Estimated by a model fitted to DFT

compound	space group	case	functional	remark	result
β-Ga2O3	-	Ni_i defect paired with the Fe-on-Ga substitution at nearest-neighbour distance	ML-HSE06	shallow levels aren't counted	transition level above valence band (+2/+1) 2.23 eV
zircon-type ZrSiO4	-	extra, interstitial manganese atom beside yttrium substituting for silicon	ML-predicted HSE06	shallow levels aren't counted	ε(-1/-2) − E_V 6.08 eV
wurtzite AlN	P63mc	Fe on Al's site next to interstitial Cl	estimated HSE06	shallow levels aren't counted	ε(+1/0) referenced to the valence band edge 2.4 eV
monoclinic ZrO2	-	C_O-In_Zr complex	estimated HSE06	shallow levels aren't counted	thermodynamic 0/-3 level above the valence band 3.24 eV
diamond	-	nearest-neighbor pair of a H_i interstitial and In substituting for C	surrogate HSE06	shallow levels aren't counted	location of ε(+1/0) above the valence band edge 0.36 eV
c-Si	-	nearest-neighbor pair of a silicon interstitial and a Na_i interstitial	ML-predicted HSE06	shallow levels aren't counted	thermodynamic charge transition level (+1/0) from the valence band 0.64 eV
α-quartz SiO2	-	complex of Na at an interstitial site and As at a site normally held by Si at nearest-neighbour separation	ML-estimated HSE06	shallow levels aren't counted	transition level above valence band (0/-2) 7.19 eV
3C-SiC	-	substitutional Ga on the C site immediately neighbouring an extra Li atom between lattice sites	surrogate HSE06	shallow levels aren't counted	ε(+1/0) above the valence band maximum 0.71 eV